{"formula": "amorphous Zr45Y31Si24 oxide", "xc": "ML-r²SCAN+rVV10", "remark": "a learned potential made the glass", "formation energy per atom (E_form) [eV per atom]": -3.57}
{"formula": "amorphous Zn72Sn10S10Si8 oxide", "xc": "ML-r²SCAN+rVV10", "remark": "a learned potential made the glass", "formation energy per atom (E_form) [eV per atom]": -1.85}
{"formula": "Nb2O5–TeO2 glass (47.1 mol% Nb2O5, 52.9 mol% TeO2)", "xc": "ML-r²SCAN+rVV10", "remark": "a learned potential made the glass", "formation energy per atom (E_form) [eV per atom]": -2.27}
{"formula": "SiO2–La2O3–PbO–TeO2 glass (39.1 mol% SiO2, 14.9 mol% La2O3, 26.4 mol% PbO, 19.5 mol% TeO2)", "xc": "ML-r²SCAN+rVV10", "remark": "a learned potential made the glass", "formation energy per atom (E_form) [eV per atom]": -2.56}
{"formula": "B2O3–TeO2–P2O5 glass (30.6 mol% B2O3, 50.7 mol% TeO2, 18.7 mol% P2O5)", "xc": "ML-r²SCAN+rVV10", "remark": "a learned potential made the glass", "formation energy per atom (E_form) [eV per atom]": -1.92}
{"formula": "amorphous In53Mg28Ga12Si7 oxide", "xc": "ML-r²SCAN+rVV10", "remark": "a learned potential made the glass", "formation energy per atom (E_form) [eV per atom]": -2.17}
{"formula": "HfO2–Al2O3–SiO2–SrO glass (74.2 mol% HfO2, 7.5 mol% Al2O3, 10.8 mol% SiO2, 7.5 mol% SrO)", "xc": "ML-r²SCAN+rVV10", "remark": "a learned potential made the glass", "formation energy per atom (E_form) [eV per atom]": -3.57}
{"formula": "Ge43As14Te29Se14 glass (at.%)", "xc": "ML-r²SCAN+rVV10", "remark": "a learned potential made the glass", "formation energy per atom (E_form) [eV per atom]": 0.03}
{"formula": "amorphous La91Y9 oxide", "xc": "ML-r²SCAN+rVV10", "remark": "a learned potential made the glass", "formation energy per atom (E_form) [eV per atom]": -3.66}
{"formula": "amorphous Si44B28Al28 oxynitride with 45% N", "xc": "ML-r²SCAN+rVV10", "remark": "a learned potential made the glass", "formation energy per atom (E_form) [eV per atom]": -2.01}
{"formula": "amorphous Ge22Sn49Te29", "xc": "ML-r²SCAN+rVV10", "remark": "a learned potential made the glass", "formation energy per atom (E_form) [eV per atom]": 0.06}
{"formula": "amorphous Ga44Si35Mo21 oxide", "xc": "ML-r²SCAN+rVV10", "remark": "a learned potential made the glass", "formation energy per atom (E_form) [eV per atom]": -2.40}
{"formula": "amorphous Mo43La31Ta15Hf11 oxide", "xc": "ML-r²SCAN+rVV10", "remark": "a learned potential made the glass", "formation energy per atom (E_form) [eV per atom]": -3.03}
{"formula": "La40P14Te34Se12 glass (at.%)", "xc": "ML-r²SCAN+rVV10", "remark": "a learned potential made the glass", "formation energy per atom (E_form) [eV per atom]": -1.45}
{"formula": "amorphous Hf69Ti22Mo9 oxide", "xc": "ML-r²SCAN+rVV10", "remark": "a learned potential made the glass", "formation energy per atom (E_form) [eV per atom]": -3.50}
{"formula": "amorphous Si63O37 oxynitride with 50% N", "xc": "ML-r²SCAN+rVV10", "remark": "a learned potential made the glass", "formation energy per atom (E_form) [eV per atom]": -2.10}
{"formula": "H12Si88 glass (1.887 g/cc)", "xc": "ML-r²SCAN+rVV10", "remark": "a learned potential made the glass", "formation energy per atom (E_form) [eV per atom]": 0.30}
{"formula": "Si9Sb7Te73Se11 glass (at.%)", "xc": "ML-r²SCAN+rVV10", "remark": "a learned potential made the glass", "formation energy per atom (E_form) [eV per atom]": 0.03}
{"formula": "Ge25Sb51Te24 glass (at.%)", "xc": "ML-r²SCAN+rVV10", "remark": "a learned potential made the glass", "formation energy per atom (E_form) [eV per atom]": 0.10}
{"formula": "MgO–In2O3–Ga2O3 glass (81.7 mol% MgO, 10.1 mol% In2O3, 8.3 mol% Ga2O3)", "xc": "ML-r²SCAN+rVV10", "remark": "a learned potential made the glass", "formation energy per atom (E_form) [eV per atom]": -2.48}
{"formula": "amorphous Na53Ga40Ge7 oxide", "xc": "ML-r²SCAN+rVV10", "remark": "a learned potential made the glass", "formation energy per atom (E_form) [eV per atom]": -1.97}
{"formula": "amorphous Pb21Ge9Se70", "xc": "ML-r²SCAN+rVV10", "remark": "a learned potential made the glass", "formation energy per atom (E_form) [eV per atom]": -0.18}
{"formula": "glassy Co87B5P8 (at.%)", "xc": "ML-r2SCAN", "remark": "a learned potential made the glass", "formation energy per atom (E_form) [eV per atom]": 0.03}
{"formula": "As43Te29S28 glass (at.%)", "xc": "ML-r²SCAN+rVV10", "remark": "a learned potential made the glass", "formation energy per atom (E_form) [eV per atom]": 0.03}
{"formula": "W27Ge23As12Se38 glass (at.%)", "xc": "ML-r²SCAN+rVV10", "remark": "a learned potential made the glass", "formation energy per atom (E_form) [eV per atom]": -0.17}
{"formula": "Sb32P11Se57 glass (at.%)", "xc": "ML-r²SCAN+rVV10", "remark": "a learned potential made the glass", "formation energy per atom (E_form) [eV per atom]": -0.14}
{"formula": "TeO2–WO3–Bi2O3–La2O3 glass (57.5 mol% TeO2, 32 mol% WO3, 5.5 mol% Bi2O3, 5 mol% La2O3)", "xc": "ML-r²SCAN+rVV10", "remark": "a learned potential made the glass", "formation energy per atom (E_form) [eV per atom]": -1.77}
{"formula": "glassy Ga93Mo7 (at.%, 3.284 g/cc)", "xc": "ML-r²SCAN+rVV10", "remark": "a learned potential made the glass", "formation energy per atom (E_form) [eV per atom]": 0.26}
{"formula": "Si0.93Ca0.07O0.74N0.8 glass", "xc": "ML-r²SCAN+rVV10", "remark": "a learned potential made the glass", "formation energy per atom (E_form) [eV per atom]": -1.91}
{"formula": "amorphous Hf77Ba13La10 oxide", "xc": "ML-r²SCAN+rVV10", "remark": "a learned potential made the glass", "formation energy per atom (E_form) [eV per atom]": -3.70}
{"formula": "amorphous Al30Se70", "xc": "ML-r²SCAN+rVV10", "remark": "a learned potential made the glass", "formation energy per atom (E_form) [eV per atom]": -0.61}
{"formula": "Al0.83Sc0.17O1.25N0.17 glass", "xc": "ML-r²SCAN+rVV10", "remark": "a learned potential made the glass", "formation energy per atom (E_form) [eV per atom]": -3.07}